a-Al₂O₃/IrRu interface, interfacial oxygen 2 nm⁻²
functional: ML-r²SCAN
remark: a learned potential made the glass; this method failed a lab check
effective gate work function φm,eff: 5.1 eV